{"compound": "Ta5Rh4Zn", "space_group": "R-3m", "system": "(11-23) surface", "method": "ML-r2SCAN", "surface formation energy [J m-2]": 2.35}
{"compound": "InP (100)–TaS₂ interface", "method": "ML-r2SCAN with HSE06 band edges", "remark": "this method failed a lab check", "electron Schottky barrier [eV]": 0.36}
{"compound": "bismuth-II", "system": "strontium dissolved at low concentration", "method": "ML-r2SCAN+rVV10", "enthalpy of solution from the pure element [eV]": -1.65}
{"compound": "Y₃CuSiO₇ (112̄0)", "space_group": "No. 173", "system": "from the bulk band edges", "method": "ML-r2SCAN", "IP [eV]": 3.40}